Properties predicted by machine learning for real and hypothetical materials (not calculations):

When Y3AuAl3Ge2 (P-62m) is calculated with ML-r2SCAN, the wavelength at the reflectance minimum is 513 nm. When Mg2TiSi2 (C2/m) is calculated with ML-r2SCAN, the DOS at the Fermi level is 0.411 per eV per atom.